Estimated by a model fitted to DFT

Task: estimate the surrogate r²SCAN+rVV10 result for Pb(001) on WSi2(101) (molybdenum disilicide structure) (remark: this method has passed no lab check, and failed one on pairs that react).
Answer: work of interfacial separation per unit area 1.4 J/m2

Q: What does surrogate r²SCAN+rVV10 give for a TiAl(001)/NdCd(111) stack?
A: The interface separation energy is 2.82 J/m2.